Surrogate-model predictions

- low quartz (SiO2), vacancy left by a missing O atom immediately neighbouring Sr on the Si sublattice: surrogate HSE06 neutral-state association energy 5.84 eV